Properties predicted by machine learning (not calculations)

| Compound | Space group | Case | Method | Remark | Result |
|---|---|---|---|---|---|
| single-layer MoS$_{2}$/TaC(100) interface | - | - | ML-r2SCAN+rVV10 | - | work of separation without relaxation 0.8 J m-2 |
| AlF$_{3}$(10$\bar{1}$1) covered by Ta$_{4}$AlC$_{3}$(0001), lattice match 2 | - | - | ML-r2SCAN+rVV10 with HSE06 band edges | this method failed a lab check | electron injection barrier 3.0 eV |
| Sr$_{3}$BiN(100) grown on HfSe$_{3}$(001), lattice match 2 | - | - | ML-r2SCAN+rVV10 | this method failed a lab check | W$_{sep}$ 1.1 J m-2 |
| ScGa3O6 | P-1 | P on O's site | ML-r2SCAN with HSE06 band edges | further charges may be stable | (0/1+) donor level above the valence band 2.9 eV |
| P6/mmm YSi2(10-10) on P42/mnm TiO2(100) | - | - | ML-r2SCAN+rVV10 | this method failed a lab check | W$_{sep}$ 0.9 J m-2 |
| Na$_{3}$TaPbO$_{5}$ | P2/c, no. 13 | - | ML-r2SCAN meta-GGA | - | shear modulus 40 GPa |
| LiYMnWO$_{6}$ | P2$_{1}$, no. 4 | - | ML-r2SCAN+U | without LO-TO splitting | top zone-centre optical mode 818 cm⁻¹ |
| NaB$_{2}$VO$_{6}$ | C2/c, no. 15 | - | ML-r2SCAN+U | - | electron effective mass 5 m_e |
| Cd3Sn | Pmmn | - | ML-r2SCAN, from the Fermi surface | - | average plasma frequency ω$_{p}$ 7.4 eV |
| Zr2PbO6 | Pbcn | - | ML-G0W0 with spin-orbit coupling | - | predicted energy band gap 3.8 eV |
| Mg$_{2}$Ga$_{2}$PN$_{5}$ | Cc, no. 9 | S$_{\mathrm{P}}$ | ML-HSE06 hybrid DFT | further charges may be stable | (0/1+) donor level above the valence band 3.5 eV |
| C$_{12}$Li$_{16}$K$_{2}$N$_{12}$O$_{16}$Zn | C2/m, no. 12 | - | ML-r2SCAN+rVV10 | - | hole effective mass 9 m_e |
| SrBSbO | P6$_{3}$mc, no. 186 | - | ML-HSE06 hybrid DFT | - | predicted energy band gap 1.7 eV |
| silver aluminum sulfide | I$\bar{4}$2d, no. 122 | Ta$_{\mathrm{Al}}$ | ML-DD-RSH-CAM | further charges may be stable | (1−/0) acceptor level above the valence band 3.5 eV |
| ZnCuH$_{16}$C$_{28}$N$_{16}$ | P$\bar{1}$, no. 2 | - | ML-r2SCAN+rVV10 | - | electron effective mass 30 m_e |
| amorphous Al$_{2}$O$_{3}$/SrO-doped MgO (13.6 mol% Al$_{2}$O$_{3}$ and 10.2 mol% SrO) | - | - | an ML model of a learned potential | - | density ρ 3.1 g/cm^3 |